Crystal	Space group	Case	Theory	Remark	Result
Ti (0001)/TiO2-terminated BaTiO3 (001) interface	-	-	ML-r2SCAN+rVV10	this method failed a lab check	contact angle 61 degrees
NbP (001) with a Ni2Si (100) overlayer	-	-	ML-r2SCAN+rVV10	-	contact potential 0.43 eV
Zr2Ti4Zn9O21	P-1	-	ML-DFT-r2SCAN	-	cohesive energy 5.38 eV/atom
CoAg2Te4IrSe4	Cmm2, #35	-	ML-DFT-r2SCAN	-	elastic constant (C11) 93 GPa
SnBeCu2O4	I-4, #82	-	ML-r2SCAN+rVV10	-	gap slope with pressure 5 meV/GPa
In6RuSi2O8	Fm-3m	-	ML-DFT-r2SCAN	-	hydrostatic bulk modulus 142 GPa
Be4OS3	P-43m	-	ML-DFT-r2SCAN	-	volume 12.0 Å³ per atom
GaCdCuS3	Cm, #8	Li replacing Cd (Li_Cd), Δμ at the growth limit of lowest defect ΔH_f	ML-r2SCAN with HSE06 band edges	further charges may be stable	formation energy with Fermi level at valence band top (charge 0) 0.47 eV
Tb3Y2Zn10	P21/c	-	ML-DFT-r2SCAN	-	reflectance (650 nm) 63.9 %
FrReO4	I41/a	-	ML-r2SCAN shifted to the HSE06 gap	-	refractive index at 589 nm (across c) 1.82
Ca4Si2Pd3Pt3	P4/mmm	-	ML-DFT-r2SCAN	-	interband ε2 (3 eV) 8.3
InCoCa2PO3	P4/nmm, #129	-	ML-DFT-r2SCAN	-	transverse sound speed 3.28 km/s